Output of a DFT surrogate for possibly hypothetical materials (not calculations).

crystal, symmetry, functional, DFT+SOC formation energy [eV per atom]
lithium barium neptunium selenide LiBaNpSe3, P-3m1, ML-r²SCAN, -1.9
RuNiLa3SbO9, P-3m1, ML-r2SCAN+U, -2.5
Pd-In-W-Sn compound PdInWSn6, P-31c, ML-r²SCAN, 0.1
Ca-Pt-Ga-Sn compound Ca3PtGa3Sn2, P-62m, ML-r²SCAN, -0.7